Estimates for ideal, clean interfaces

[estimated r²SCAN+rVV10] Pm-3m TbMg(100) on P63/mmc Zr2N2S(0001) (remark: this method failed a lab check: work of separation): work of interfacial separation = 2.57 J m⁻²
[estimated r²SCAN+rVV10] Fddd TiGe2(111) on Fm-3m Pt(111): work of interfacial separation = 3.44 J m⁻²
[estimated r²SCAN+rVV10] P21/m Nb2Se3(10-1) on Cmc21 Sr2Nb2O7(010) (remark: this method failed a lab check: work of separation): work of interfacial separation = 0.35 J m⁻²
[estimated r²SCAN+rVV10] gold (110) (Fm-3m)/chrome carbide (101) (Pnma) junction: work of interfacial separation = 3.04 J m⁻²
[estimated r²SCAN+rVV10] molybdenum dioxide (010) (P2_1/c)/yttrium diboride (11-20) (P6/mmm) junction: work of interfacial separation = 2.14 J m⁻²
[estimated r²SCAN+rVV10] V3B2 (110) (P4/mbm)/cobalt distannide (101) (I4/mcm) junction: work of interfacial separation = 3.86 J m⁻²
[estimated r²SCAN+rVV10] PtCoO2 (0001) (R-3m)/triiron aluminide (100) (Fm-3m) junction: work of interfacial separation = 5.91 J m⁻²
[estimated r²SCAN+rVV10] Nb2Se3 (10-1) (P2_1/m)/rubidium bromide (100) (Fm-3m) junction (remark: this method failed a lab check: work of separation): work of interfacial separation = 0.29 J m⁻²
[estimated r²SCAN+rVV10] nickel monosilicide (011) (Pnma)/Mn2Au (001) (I4/mmm) junction: work of interfacial separation = 3.31 J m⁻²
[estimated r²SCAN+rVV10] hafnium (0001) (P6_3/mmc)/niobium-germanium (111) (Pm-3n) junction: work of interfacial separation = 3.71 J m⁻²
[estimated r²SCAN+rVV10] scandium oxysulfide (0001) (P6_3/mmc)/sodium bromide (100) (Fm-3m) junction: work of interfacial separation = 0.26 J m⁻²
[estimated r²SCAN+rVV10] Fm-3m TaC(100) on P4/nmm ThOSe(001) (remark: this method failed a lab check: work of separation): work of interfacial separation = 0.68 J m⁻²
[estimated r²SCAN+rVV10] trititanium aluminide (0001) (P6_3/mmc)/LiPd (0001) (P-6m2) junction: work of interfacial separation = 4.23 J m⁻²
[estimated r²SCAN+rVV10] I4/mmm K2MgH4(001) on R-3m TlSbTe2(10-14): work of interfacial separation = 0.3 J m⁻²
[estimated r²SCAN+rVV10] tantalum monoboride (111) (Cmcm)/titanium (10-11) (P6_3/mmc) junction: work of interfacial separation = 5.05 J m⁻²
[estimated r²SCAN+rVV10] molybdenum phosphide (0001) (P-6m2)/Li2CeP2 (0001) (P-3m1) junction (remark: this method failed a lab check: work of separation): work of interfacial separation = 2.5 J m⁻²
[estimated r²SCAN+rVV10] platinum (111) (Fm-3m)/OsAs2 (010) (Pnnm) junction (remark: this method failed a lab check: work of separation): work of interfacial separation = 2.99 J m⁻²
[estimated r²SCAN+rVV10] copper (110) (Fm-3m)/calcium (100) (Fm-3m) junction: work of interfacial separation = 2.28 J m⁻²
[estimated r²SCAN+rVV10] palladium (100) (Fm-3m)/ZrRh3 (111) (Pm-3m) junction: work of interfacial separation = 4.16 J m⁻²
[estimated r²SCAN+rVV10] ruthenium aluminide (100) (Pm-3m)/scandium oxysulfide (0001) (P6_3/mmc) junction (remark: this method failed a lab check: work of separation): work of interfacial separation = 2 J m⁻²
[estimated r²SCAN+rVV10] I4/mcm W2B(001) on I41md NbAs(001): work of interfacial separation = 5.18 J m⁻²
[estimated r²SCAN+rVV10] thallium (0001) bonded to magnesium titanate (10−14) (remark: this method failed a lab check: a work of adhesion's change between two substrates): work of separation (WoS) = 0.51 J m⁻²
[estimated r²SCAN+rVV10] erbium (0001) (P6_3/mmc)/LuMg (100) (Pm-3m) junction: work of interfacial separation = 2.26 J m⁻²
[estimated r²SCAN+rVV10] Ti5Te4 (110) (I4/m)/titanium disulfide (0001) (P-3m1) junction (remark: this method failed a lab check: work of separation): work of interfacial separation = 0.72 J m⁻²
[estimated r²SCAN+rVV10] hafnium ditelluride (0001) (P-3m1)/diniobium carbide (100) (Pnma) junction: work of interfacial separation = 1.66 J m⁻²
[estimated r²SCAN+rVV10] dicobalt boride (211) (I4/mcm)/zirconium diboride (11-20) (P6/mmm) junction: work of interfacial separation = 4.14 J m⁻²
[estimated r²SCAN+rVV10] Ti2GaN (0001) (P6_3/mmc)/cadmium fluoride (111) (Fm-3m) junction (remark: this method failed a lab check: work of separation): work of interfacial separation = 3.43 J m⁻²
[estimated r²SCAN+rVV10] R-3m Sb2Te3(0001) on Fm-3m K2PdCl6(111): work of interfacial separation = 0.23 J m⁻²
[estimated r²SCAN+rVV10] nickel monoboride (010) (Cmcm)/molybdenum ditelluride (0001) (P6_3/mmc) junction (remark: this method failed a lab check: work of separation): work of interfacial separation = 0.97 J m⁻²
[estimated r²SCAN+rVV10] tantalum hemicarbide (0001) (P-3m1)/scandium monotelluride (10-10) (P6_3/mmc) junction: work of interfacial separation = 1.56 J m⁻²
[estimated r²SCAN+rVV10] P63/mmc NbSe2(0001) on P6/mmm FeSn(0001): work of interfacial separation = 1.41 J m⁻²
[estimated r²SCAN+rVV10] potassium magnesium hydride (110) (Pm-3m)/lanthanum rhodate (100) (Pnma) junction: work of interfacial separation = 3.02 J m⁻²